Estimates, from a fitted model

Columns: ML-estimated highest optical phonon frequency [THz]; ML-estimated atomic volume [Å³]; ML-estimated heat conductivity [W/(m K)]; ML-estimated Debye temperature [kelvin]
InYS₃: 10.4 23.7 1.87 263
Li₄SnO₄: 20.9 10.34 5.01 559
CuScSe₂: 7.98 20.8 2.16 254
PdTeP: 11.2 20.3 13.2 236
LaMgO₂: 13.7 13.48 32.5 471
Mn₅Sn₄: 7.24 17.70 5.6 305
RhMnS₃: 11.0 16.99 3.39 337
Sr₃MnTa₂S₉: 12.6 22.4 0.84 257
Ca2FeGaAsO3: 18.0 14.27 2.96 378
LaAl0.98Ga0.02Ge (I41md): 10.7 23.3 2.53 419
Pd₀.₃₅₂Pb₀.₀₄₈Sn₀.₄In₀.₂Te: 4.99 27.5 0.61 164
Rb₂SeBr₆: 6.68 32.4 0.56 138
In₁.₃Sb₀.₇Te₃ (R-3m): 4.88 31.9 0.55 161
AlGaNiO4: 22.7 9.77 5.6 629
SnIr₂O₆: 23.0 11.09 31.0 452
CaTa₃.₅Nb₀.₅O₁₁: 27.6 12.80 2.61 391
K2Gd3As2Cl3O9: 25.8 18.21 1.77 291
Sr₂InFeO₅: 20.5 14.12 4.58 400
Sr₃PO₄Cl₃: 30.8 18.72 1.24 307
Ca₃Ga₂Al₂: 9.35 24.9 19.4 355
K₂NaYbF₆: 14.7 16.12 2.18 329
RbAgC₂N₂ (R-3): 65.8 24.7 1.16 143
Y₀.₀₈Zn₀.₉₂O: 17.8 12.34 9.2 418
CsRb₂ScF₆ (Fm-3m): 14.8 20.0 1.03 242
SiIrS₄: 16.3 18.82 14.2 315
Cs₂YTi₂BiPt₂: 8.00 30.3 1.56 142
Ti₂CuWO₇: 25.0 11.00 2.41 469
Eu₂Cu₄Si₂GeTe₁₁: 11.3 28.3 0.87 175
TbBrO: 14.8 20.0 3.14 239
SrOs₈: 7.36 15.67 26.8 325
Li3GdIr3Se9: 9.20 20.4 1.84 223
yttrium iron borate: 39.0 9.82 6.4 583